Surrogate-model predictions

ML-estimated HSE06 gives the complex formed by a La atom occupying a Zr lattice site and interstitial Cu (La_Zr–Cuᵢ) in baddeleyite (O₂Zr) (remark: shallow levels aren't counted) a (+2/+1) charge transition level above the VBM of 0.74 eV.
ML-HSE06 gives Cl on C's site next to S on C's site in 4H-SiC in P63mc (remark: shallow levels aren't counted) a (+4/+3) charge transition level above the VBM of 1.08 eV.
estimated HSE06 predicts that the complex formed by a Hf vacancy defect and interstitial K (Vac_Hf–Kᵢ) in monoclinic HfO₂ (remark: shallow levels aren't counted) has a (−1/−3) charge transition level above the VBM of 1.91 eV.